{"formula": "Al2MoTa3C2", "sg": "P3m1", "xc": "ML-r²SCAN", "V/N [Å³/atom]": 14}
{"formula": "Ba2EuSc6GeIr2O7", "sg": "Fm-3m", "xc": "ML-r²SCAN", "lowest bulk plasmon energy [eV]": 10}
{"formula": "MoV2O8", "sg": "C2/m", "xc": "ML-GW (G0W0 from HSE06)", "predicted E_g^dir (with SOC) [eV]": 2.1}
{"formula": "Al2MgBa", "sg": "Pnma", "xc": "ML-r²SCAN", "Im ε_inter at ħω = 1.5 eV": 25}